# Properties predicted by machine learning for possibly hypothetical materials (not simulated directly)

crystal & space group & case & method & remark & result \\
\hline
Cu₂AlBS₄ & I4̄ & N substituting for S (N_S) & ML-hybrid DFT (HSE06) & further charges may be stable & acceptor ionization energy (0/−1) 0.5 eV \\
Fd-3m Si(110) on Fm-3m NaBr(110), fit 2 & - & - & ML-r2SCAN+rVV10 with HSE06 band edges & - & valence-band offset (Si minus NaBr) 3.2 eV \\
manganese & I4̄3m & single indium impurity atom & ML-DFT (r2SCAN) & - & E_sol relative to the pure solute element -0.2 eV \\
Co in Pt at 600 K & - & - & ML-DFT (r2SCAN) & - & grain boundary segregation free energy 0.0 eV \\